README: all listed values are machine-learned estimates of what the stated method would give and should not be cited as calculations or measurements. Some random noise has been added.

The table lists the ML-predicted r2SCAN bulk-to-interface segregation energy for the Pd_i defect at the interface of SiGe(100) with an overlayer of Nb0.9Ti0.1O2.45 (remark: an idealized interface; a learned potential made the glass) as -0.94 eV.
For the nitrogen interstitial placed at the Ta0.9Nb0.1O2.5-on-Si(100) interface (remark: an idealized interface; a learned potential made the glass), ML-predicted r2SCAN gives the dopant segregation energy (positive if the dopant prefers the semiconductor interior to every interface site) as -1.0 eV.
The entry for a substitutional carbon atom at the Ge(100) face beneath a layer of NiGe (remark: an idealized interface) records the ML-predicted r2SCAN best-site segregation energy as -0.7 eV.
For a single palladium interstitial where Al0.6Si0.4O1.7 meets Si(100) (remark: an idealized interface; a learned potential made the glass), we find the ML-predicted r2SCAN energy of segregation (dopant at the optimal interface site minus dopant in the semiconductor) to be -0.33 eV.
The segregation energy per dopant atom for an interstitial zinc atom in the interfacial region of TaMoN (relaxed from COD 1525430)/Si(100) (remark: an idealized interface), according to ML-predicted r2SCAN, is -1.94 eV.
For the sulfur interstitial at the buried interface of Sc-covered Ge(110) (remark: an idealized interface), the segregation energy (negative when the best interface site is more stable than a site inside the semiconductor) expected from ML-predicted r2SCAN is -3.7 eV.
Here the segregation energy per dopant atom for a substitutional boron atom sitting between the C49-TiSi2 (C49) film and the Ge(100) surface (remark: an idealized interface) is given by ML-predicted r2SCAN as about -0.6 eV.
Result for antimony at a site normally held by Si at the interface between Mo (bcc) and SiGe(110) (remark: an idealized interface), ML-predicted r2SCAN level, interfacial dopant segregation energy: -1.0 eV.
The ML-predicted r2SCAN prediction for the interfacial segregation energy of the SiO2/Si(100) heterointerface hosting tellurium at a site normally held by Si (remark: an idealized interface; a learned potential made the glass) is -0.93 eV.
The ML-predicted r2SCAN number for the best-site segregation energy of vanadium at an interstitial site at the interface that Si(110) forms with Sr (remark: an idealized interface) is about -2.1 eV.
For one molybdenum atom in an interstitial position at the interface that Si(111) forms with W (remark: an idealized interface), ML-predicted r2SCAN gives the segregation energy as -2.5 eV.
The short answer is that the ML-predicted r2SCAN dopant segregation energy (positive if the dopant prefers the semiconductor interior to every interface site) for interstitial sodium sitting between the IrSi film and the SiGe(100) surface (remark: an idealized interface) is -0.78 eV.
